Rough figures, taken from calculations and perturbed at random.

Entry for Al- or Ga-site Be at the AlN-on-GaN(0001) interface (areal density 2.85 × 10¹⁴ cm⁻²): approximate r²SCAN segregation energy (from the interior of AlN) = -0.37 eV.
Note that the approximate HSE segregation energy (from the interior of In0.5Al0.5As) for magnesium incorporated on aluminum, gallium or indium sites at the interface between In0.5Al0.5As and the In0.5Ga0.5As(001) substrate (areal density 1.44 × 10¹⁴ cm⁻²) is about -0.16 eV.
At the approximate HSE level, the segregation energy (from the interior of In0.5Ga0.5P) for S in place of P at the interface of In0.5Al0.5P on In0.5Ga0.5P(001) (1.55×10¹⁴ per cm²) is about 0.0 eV.
Note on nitrogen occupying the arsenic site at the boundary between the In0.25Ga0.75As layer and the underlying GaAs(001) (areal density 1.56 × 10¹⁴ cm⁻²): segregation energy (from the interior of In0.25Ga0.75As) with approximate r²SCAN is 0.01 eV.
Method: approximate HSE; property: segregation energy (from the interior of In0.5Ga0.5P); structure: Ga- or In-site Be at the In0.5Ga0.5P-on-GaAs(001) interface (areal density 1.56 × 10¹⁴ cm⁻²); value: -0.3 eV.
With approximate HSE, the segregation energy (from the interior of InP) for As- or P-site S at the In0.5Ga0.5As-on-InP(001) interface (areal density 1.43 × 10¹⁴ cm⁻²) is about -0.06 eV.
The approximate r²SCAN data give the segregation energy (from the interior of Si0.25Ge0.75) for Bi in place of Ge or Si at the interface of Ge on Si0.25Ge0.75(001) (1.59×10¹⁴ per cm²) (remark: the alloy is an ordered stand-in) as about 0.0 eV.
Within approximate HSE, the segregation energy (from the interior of Ge) for interstitial Cu at the Ge/Si0.25Ge0.75(001) interface (areal density 1.59 × 10¹⁴ cm⁻²) (remark: another sort of site lies lower; the alloy is an ordered stand-in) comes to about -0.10 eV.
We report the approximate HSE segregation energy (from the interior of Ge) for a substitutional S impurity (Ge or Si site) at the Ge-on-Si(001) interface (areal density 1.69 × 10¹⁴ cm⁻²) as 0.0 eV.
Approximate r²SCAN segregation energy (from the interior of Si0.5Ge0.5) for As substituting for Ge or Si at the Si0.5Ge0.5/Si(110) heterointerface (areal density 0.6 × 10¹⁴ cm⁻²) (remark: the alloy is an ordered stand-in): about 0.04 eV.
Result for C substituting for Ge at the interface between GaAs and the Ge(110) substrate (areal density 0.73 × 10¹⁴ cm⁻²), approximate r²SCAN level, segregation energy (from the interior of Ge): about -0.2 eV.
Using approximate r²SCAN, we find that the segregation energy (from the interior of GaAs) for Al- or Ga-site Fe at the Al0.5Ga0.5As-on-GaAs(001) interface (areal density 1.56 × 10¹⁴ cm⁻²) is about -0.03 eV.
For Se substituting for Ge or Si at the Si0.75Ge0.25/Si(110) heterointerface (areal density 1.19 × 10¹⁴ cm⁻²) (remark: the alloy is an ordered stand-in), the approximate HSE segregation energy (from the interior of Si) is 0.0 eV.
Within the approximate HSE approximation, the segregation energy (from the interior of Si) for Zn substituting for Si at the interface between GaP and the Si(001) substrate (areal density 1.69 × 10¹⁴ cm⁻²) takes the value about -1.0 eV.
The approximate r²SCAN result for the segregation energy (from the interior of Al0.5Ga0.5As) of Sc in place of Al or Ga at the interface of Al0.5Ga0.5As on GaAs(001) (0.78×10¹⁴ per cm²) is about 0.09 eV.
The approximate r²SCAN value of the segregation energy (from the interior of In0.5Al0.5As) for As- or P-site Se at the In0.5Al0.5As-on-InP(001) interface (areal density 1.43 × 10¹⁴ cm⁻²) is -0.11 eV.
For a system consisting of arsenic occupying the nitrogen site at the boundary between the Al0.25Ga0.75N layer and the underlying GaN(0001) (areal density 2.85 × 10¹⁴ cm⁻²), the approximate r²SCAN segregation energy (from the interior of GaN) is 0.0 eV.
For the segregation energy (from the interior of Si0.5Ge0.5) for the Li interstitial at the interface between Si0.5Ge0.5 and the Si(110) substrate (areal density 1.19 × 10¹⁴ cm⁻²) (remark: the alloy is an ordered stand-in), the approximate r²SCAN value is about 0.05 eV.
